Ag1 Hg2 In1 Te4 (I-42m, no. 121), neutral V_Hg defect, under mercury-rich conditions
functional: ML-r2SCAN+rVV10
formation energy: 1.19 eV

Ge1 Rb1 Se1 (R-3m, no. 166), neutral V_Rb defect, under rubidium-rich conditions
functional: ML-DFT-r2SCAN
formation energy: 2.28 eV

Al3 Co1 O6 Zn1 (C2/c, no. 15), neutral V_Zn defect, under zinc-rich conditions
functional: ML-r2SCAN+U
formation energy: 1.10 eV

Mo1 Pt2 (P3, no. 143), neutral V_Pt defect, under platinum-rich conditions
functional: ML-DFT-r2SCAN
formation energy: 1.59 eV

Ba2SrSb2 (P-3m1), neutral Ba vacancy, Ba-rich
functional: ML-r2SCAN+rVV10
formation energy: 3.39 eV

Nb3O7 (I4/mmm), neutral O vacancy, O-rich
functional: ML-DFT-r2SCAN
formation energy: 4.82 eV

MnNiO3 (P-1), neutral O vacancy, O-rich
functional: ML-r2SCAN+U
formation energy: 3.22 eV

Sm3Ge6N11 (P4bm), neutral Sm vacancy, Sm-rich
functional: ML-DFT-r2SCAN
formation energy: 9.51 eV

orthoferrite TbFeO3, neutral V_O defect, under oxygen-rich conditions
functional: ML-r2SCAN+rVV10
formation energy: 5.00 eV

C2 N2 S2 Sr1 (C2/c, no. 15), neutral V_N defect, under nitrogen-rich conditions
functional: ML-DFT-r2SCAN
formation energy: 2.93 eV

Co1 La1 O3 (Pnma, no. 62), neutral V_Co defect, under cobalt-rich conditions
functional: ML-r2SCAN+U
formation energy: 4.64 eV

BiVTeO6 (P21212), neutral Te vacancy, Te-rich
functional: ML-r2SCAN+U
formation energy: 6.34 eV

Al2 H8 Sr1 (C2/m, no. 12), neutral V_Sr defect, under strontium-rich conditions
functional: ML-DFT-r2SCAN
formation energy: 6.21 eV

ordered CdSe0.5S0.5 (I-42d, no. 122), neutral V_S defect, under sulfur-rich conditions
functional: ML-DFT-r2SCAN
formation energy: 3.02 eV

Bi10 Ca11 (I4/mmm, no. 139), neutral V_Ca defect, under calcium-rich conditions
functional: ML-r2SCAN+rVV10
formation energy: 2.79 eV

Eu5 O12 Re2 (C2/m, no. 12), neutral V_Re defect, under rhenium-rich conditions
functional: ML-DFT-r2SCAN
formation energy: 5.04 eV